Estimates, from a fitted model

ML-estimated coefficient of thermal conductivity [W/(m K)]
Rb3(NH3)4F3 = 1.40
SnSb2H18C6F4 = 1.30
MgSiN1.3As0.7Yb0.02O0.03 = 9.2
Hg0.79Cd0.21Te = 1.01
K12CoSn4Se15 = 0.70
KGaS2 = 2.77
GaAuO3 = 7.8
Zn0.8Be0.2Se = 5.0
Ta0.0101Ti0.9969S2 = 5.7
AgBr0.95Cl0.05 = 0.70
Eu3SeAs = 1.62
Cl2Se3SnSr2 = 0.76
Ca2YNbS6 = 1.32
CaGeN2 = 13.4
monoclinic LiPSe3 (C2/m) = 2.05
ICl5 = 0.73
TlErTe2 = 0.94
Zr0.6Hf0.4Br3.1 = 1.06
SrMgSiO4 = 2.31
EuBeBi2 = 8.8
HfTiSn = 5.6
Ca5Si2P6 = 2.76
CsK5Te3 = 1.29
Mn5Si0.65P0.35B2 = 8.9